Estimated by a model fitted to DFT

ML-HSE06 gives the F_i-Be_i associate in monoclinic ZrO2 (P21/c, monoclinic) (remark: shallow levels aren't counted) a (+/−) transition level above the valence band of 4.55 eV. estimated HSE06 predicts that the Mn_i-Si_O associate in monoclinic ordered Hf0.5Zr0.5O2 (Pc, monoclinic) (ordered arrangement of the alloy atoms) has an association energy for Si_O[2−] + Mn_i[0] → (Si_O-Mn_i)[2−] (positive if bound) of 0.84 eV. ML-HSE06 gives B migration by the interstitial mechanism in Y3Al5O12 (Ia-3d) (garnet, charge +1) a migration barrier of 1.23 eV. ML-predicted HSE06 predicts that the Si_N-C_N associate in hexagonal BN (remark: shallow levels aren't counted) has a (+/0) donor level above the valence band of 1.58 eV. ML-estimated HSE06 predicts that the Hf_i-In_Hf associate in monoclinic HfO2 (P21/c, monoclinic) (remark: shallow levels aren't counted) has a (2−/3−) triple acceptor level above the valence band of 5.57 eV. surrogate HSE06 predicts that Mn migration by the interstitial mechanism in SiC (P63mc) (4H, charge 0) has a migration barrier of 2.27 eV. ML-predicted HSE06 gives the Vac_Te-Br_Te associate in sphalerite-type CdTe an association energy for neutral defects (positive if bound) of 0.28 eV. ML-HSE06 predicts that As on C's site next to interstitial K in C (Fd-3m) has an association energy for neutral defects (positive if bound) of 1.38 eV. surrogate HSE06 predicts that the Se_O-P_O associate in α-quartz SiO2 has an association energy for P_O[+] + Se_O[+] → (P_O-Se_O)[2+] (positive if bound) of 1.24 eV. ML-HSE06 predicts that the K_i-B_Mg associate in cubic MgO (Fm-3m, cubic) (remark: shallow levels aren't counted) has a (+/0) donor level above the valence band of 5.5 eV. ML-r²SCAN gives Ge migration by the vacancy mechanism in GaSb (F-43m) (zinc-blende, on Ga's site, paired with a vacancy of Ga, charge -1) a migration barrier of 1.65 eV. ML-estimated HSE06 gives the Si_Ge-Au_Ge associate in α-Ge an association energy for neutral defects (positive if bound) of -0.03 eV. ML-estimated HSE06 gives the Sb_Al-P_Al associate in wurtzite AlN (P63mc, hexagonal) an association energy for P_Al[2+] + Sb_Al[2+] → (P_Al-Sb_Al)[4+] (positive if bound) of -1.96 eV. surrogate HSE06 predicts that the Cu_i-Cl_O associate in cubic Sc2O3 has an association energy for Cl_O[+] + Cu_i[+] → (Cl_O-Cu_i)[2+] (positive if bound) of 0.11 eV. ML-estimated HSE06 predicts that the Zn_Ga-Ge_Ga associate in cubic GaP has an association energy for Ge_Ga[+] + Zn_Ga[−] → (Ge_Ga-Zn_Ga)[0] (positive if bound) of 0.36 eV. estimated r²SCAN gives Be diffusing interstitially in ordered zinc-blende Si0.5Ge0.5 (F-43m, cubic) (charge state 0) a migration barrier of 0.7 eV. ML-estimated HSE06 predicts that the Mo_Ga-Mn_Ga associate in beta-Ga2O3 (C2/m, monoclinic) (remark: shallow levels aren't counted) has a (0/−) acceptor level above the valence band of 3.51 eV. estimated HSE06 predicts that interstitial C next to interstitial Na in diamond cubic Si (Fd-3m) has an association energy for C_i[0] + Na_i[+] → (C_i-Na_i)[+] (positive if bound) of 0.64 eV. ML-predicted HSE06 predicts that the Be_Al-B_Al associate in B3 AlAs has an association energy for E_F at midgap (positive if bound) of -0.06 eV. surrogate r²SCAN predicts that Cr diffusing interstitially in bixbyite In2O3 (Ia-3, cubic) (charge state +2) has a migration barrier of 1.1 eV. ML-estimated HSE06 gives F on Se's site next to a vacancy of W in 2H-WSe2 (P63/mmc) (remark: shallow levels aren't counted) a (0/−) acceptor level above the valence band of 0.46 eV. ML-predicted r²SCAN gives B diffusing interstitially in zinc-blende ZnTe (F-43m, cubic) (charge state +3) a migration barrier of 0.88 eV. surrogate HSE06 gives the Si_N-Fe_Si associate in beta-Si3N4 an association energy for Fe_Si[−] + Si_N[0] → (Fe_Si-Si_N)[−] (positive if bound) of 2.61 eV. ML-predicted HSE06 gives the Sc_Al-Cl_O associate in α-Al2O3 (remark: shallow levels aren't counted) a (−/2−) double acceptor level above the valence band of 7.95 eV. estimated HSE06 gives the Vac_Ga-Si_Ga associate in monoclinic ZnGaInO4 (P2/m, monoclinic) (ordered arrangement of the alloy atoms) (remark: shallow levels aren't counted) a (+/2−) transition level above the valence band of 1.38 eV. estimated HSE06 gives the Zn_Mo-Ta_Mo associate in 2H-MoS2 (P63/mmc, hexagonal) an association energy for Ta_Mo[−] + Zn_Mo[0] + h⁺ → (Ta_Mo-Zn_Mo)[0] (positive if bound) of 0.33 eV. surrogate r²SCAN predicts that Te diffusing interstitially in zinc-blende BAs (F-43m, cubic) (charge state -2) has a migration barrier of 1.69 eV. estimated r²SCAN gives Fe diffusing interstitially in zinc-blende ZnSe (F-43m, cubic) (charge state +2) a migration barrier of 0.53 eV. surrogate HSE06 predicts that the C_i-Sb_Sn associate in rutile SnO2 (P42/mnm, tetragonal) has an association energy for Sb_Sn[+] + C_i[4+] → (Sb_Sn-C_i)[5+] (positive if bound) of -1.57 eV. estimated HSE06 gives interstitial Be next to interstitial Cr in wurtzite ZnO (P63mc) an association energy for Be_i[2+] + Cr_i[2+] → (Be_i-Cr_i)[4+] (positive if bound) of -1.4 eV. ML-estimated HSE06 predicts that the Nb_Ga-Fe_Ga associate in wurtzite GaN (remark: shallow levels aren't counted) has a (2+/+) double donor level above the valence band of 1.6 eV. ML-predicted HSE06 predicts that C on O's site next to interstitial N in cubic Y2O3 (Ia-3) (remark: shallow levels aren't counted) has a (3+/+) transition level above the valence band of 3.08 eV.